| Crystal | Space group | Theory | max. polar LO freq. [cm⁻¹] |
|---|---|---|---|
| CaAl2Te2O2 | Cccm | ML-r2SCAN | 777 |
| In2(CrO4)3 | C2/c | ML-r2SCAN | 1072 |
| Sr6DyGaSe6O21 | #12 | ML-r2SCAN | 871 |
| RbSeO2F | #11 | ML-r2SCAN | 948 |
| Sm2Cu(SnO4)2(TeO3)2 | P-1 | ML-r²SCAN and HSE06 | 846 |
| SrMnFeF7 | #62 | ML-r²SCAN+U and HSE06 | 612 |
| Ba7Co6Au3O3F20 | #2 | ML-r²SCAN+U and HSE06 | 667 |
| Gd2GeMoO8 | #82 | ML-r2SCAN | 883 |
| Sr3GaCrO6 | R-3c | ML-r2SCAN | 641 |
| Sb4TeS7 | P1 | ML-r²SCAN and r²SCAN+rVV10 | 356 |
| AgYF4 | C2/c | ML-r2SCAN | 488 |
| Ga7BiSb4Se24O2 | #1 | ML-r²SCAN+rVV10 and r²SCAN | 535 |
| Zr2VSe5 | C2/c | ML-r²SCAN+U and PBEsol+U | 275 |
| Sr2CaLa2Zr3O12 | #1 | ML-r²SCAN and HSE06 | 733 |
| Tm(OH)3 | #176 | ML-r²SCAN and HSE06 | 3768 |
| W2Si3As3S4 | P-6 | ML-r²SCAN and r²SCAN+rVV10 | 533 |
| Sn7GeCl8F8 | #8 | ML-r²SCAN and r²SCAN+rVV10 | 507 |
| Nb4Ge2S9O3 | #225 | ML-r²SCAN+U and HSE06 | 680 |
| BaNaYTe3 | #11 | ML-r²SCAN+rVV10 and r²SCAN | 208 |
| CsFe2AgS4 | #44 | ML-r²SCAN and r²SCAN+rVV10 | 404 |
| Li3Pb2US6 | #12 | ML-r²SCAN and HSE06 | 359 |
| Ag2BaO2 | #15 | ML-r2SCAN | 557 |
| Cd(BiF6)F | Imma | ML-r²SCAN and HSE06 | 636 |
| CsRb3InGa3Br16 | #14 | ML-r²SCAN and r²SCAN+rVV10 | 296 |